Estimates, from a fitted model

Columns: ML-estimated elastic stiffness c_33 [gigapascals]; ML-estimated formation enthalpy [eV per atom]; ML-estimated thermal conductivity κ [W/(m K)]
Mg0.056Hf0.0168Ti0.0392B0.888N 241 -1.27 18.9